Estimated by a model fitted to DFT

formula; theory; remark; work of separation [J/m²]
titanium monosilicide (001)/AgYTe2(100) interface; ML-r2SCAN+rVV10; this method failed a lab check: work of separation; 0.9
Fm-3m RbBr(100) on R-3c Ga2O3(10-11); ML-r2SCAN+rVV10; -; 0.45